Surrogate-model predictions

compound; case; method; migration barrier [eV]
garnet YAG; diffusion of interstitial N, q=+1; ML-HSE06; 1.5
θ-aluminum oxide; diffusion of interstitial Co, q=+1; ML-r2SCAN; 0.28